Estimates, from a fitted model

For each compound: ML-estimated a lattice parameter [nm]; ML-estimated total thermal conductivity [W/(m K)]
EuCo3 (space group No. 221), 0.4623 11.9
MgPtF6 (space group No. 148), 0.5026 3.46
Mo0.18Pd0.82 (space group Fm-3m), 0.5451 20.1
La2Hf1.38Zr0.62O7 (space group No. 227), 1.106 1.71
MgSe2 (space group No. 205), 0.660 2.94
Pd2.5668Pt0.2852Au0.22Sn0.928 (space group No. 221), 0.4085 21.5
NaRhH2F6 (space group No. 225), 0.758 1.64
Rb0.7Ni0.97V1.3F6 (space group No. 227), 0.907 2.24
CsSn0.85Ge0.15Br3 (space group No. 221), 0.6270 0.54
MnTl2SiTe4 (space group No. 121), 0.853 0.52
Al4CoFeMnLi (space group Pm-3m), 0.4710 10.5
IrH2 (space group No. 139), 0.3550 37.8
TiCr(BSn)2 (space group No. 189), 0.5580 6.9
NbSe1.56S0.44 (space group No. 194), 0.3392 4.83
Zr2Al0.33Pb0.67C (space group No. 194), 0.3405 20.8
Al0.32Fe0.933Si1.68 (space group P4/mmm), 0.3999 16.5
Pb2CdIrO6 (space group I4/m), 0.714 1.71
YPtAl4Si2 (space group No. 166), 0.4103 22.7
As0.8CrSb0.2 (space group No. 194), 0.4017 6.0
GaCo3Sb4 (space group P-43m), 0.6083 10.3
PdB2O3F2 (space group No. 157), 0.635 10.7
ZrFe (space group No. 221), 0.3213 50
Sr0.7Ca0.3Zn2N2 (space group P-3m1), 0.3848 4.40
Ta0.43Mo0.57 (space group No. 229), 0.3665 106
La4YbPt (space group No. 216), 1.358 0.71
Mn3AlN (space group No. 221), 0.3870 10.1
CuGe2As3 (space group No. 119), 0.4535 6.5
CeTlNi (space group P-62m), 0.775 2.10
KCuCl6 (space group No. 148), 0.895 1.05
Sn0.99Ga0.01O2 (space group P42/mnm), 0.4689 81
CsBaH3 (space group Pm-3m), 0.5115 1.95
Pr2Cd2I (space group P63/mmc), 0.4920 8.4